crystal & space group & case & method & remark & result \\
\hline
amorphous Ni53P38B9 & - & - & ML-r2SCAN & a learned potential made the glass & dens. 5.96 g/cm3 \\
Sr6P3As & R-3 & - & ML-r2SCAN+rVV10 & - & shear elastic modulus 11.4 GPa \\
Be2C & Fm-3m & Al on Be's site & ML-HSE06 & further charges may be stable & charge-state transition level (1+/0) referenced to the VBM 1.87 eV \\
K8Pb2O7(O2) & P1 & - & ML-HSE06 & - & clamped-ion dielectric permittivity ε(∞) 2.81 \\
BaAg$_{3}$S$_{3}$ & Pm$\bar{3}$n & - & ML-HSE06 & - & estimated E$_{gap}$ 0.00 eV \\
Y(ClO4)3 & C2/m & O vacancy & ML-r2SCAN with HSE06 band edges & further charges may be stable & charge-state transition level (1+/0) referenced to the VBM 1.33 eV \\
Ba$_{2}$Mg$_{2}$Sb$_{3}$ & C2/m & (10$\bar{1}$) face, from the bulk band edges & ML-HSE06 & - & ionization potential (IP) 3.50 eV \\
Zn-doped Ni at 600 K & - & - & ML-r2SCAN & - & ΔG$_{seg}$ (bulk → GB) -0.17 eV \\
Ca$_{2}$BeCuNiGe$_{3}$ & I$\bar{4}$m2 & - & ML-r2SCAN & - & unscreened plasma frequency 4.47 eV \\
ZrPtGe & Pnma & - & ML-r2SCAN & - & unscreened plasma frequency 1.01 eV \\
ThAg2P2 & P-3m1 & at 300 K & ML-r2SCAN & - & isotopically pure κ$_{ph}$ 2.88 W m-1 K-1 \\
GaN covered by amorphous Tl$_{0.5}$Ga$_{0.5}$O$_{1.29}$N$_{0.14}$ & - & - & ML-r2SCAN with hybrid band edges & a learned potential made the glass; this method failed a lab check & conduction band discontinuity ΔE$_{c}$ (positive if higher in the insulator) 0.22 eV \\